Surrogate-model predictions

We ran ML-estimated r2SCAN+rVV10 on TaB2(10-11) on top of LuIr2(111) and found that its work of separation W_sep is 3.82 J m-2.
We ran ML-estimated r2SCAN+rVV10 on Sc3InN(100) on top of PtSn(10-11) and found that its work of separation W_sep is 3.35 J m-2.
When a Hf(0001) coating on ZrN(001) is calculated with ML-estimated r2SCAN+rVV10 (remark: this method has passed no lab check, and failed one on pairs that react), the work of separation W_sep is 2.93 J m-2.
When Fm-3m LaSb(100) on I-4 BPO4(100) is calculated with ML-estimated r2SCAN+rVV10 (remark: this method failed a lab check: work of separation), the work of separation W_sep is 0.39 J m-2.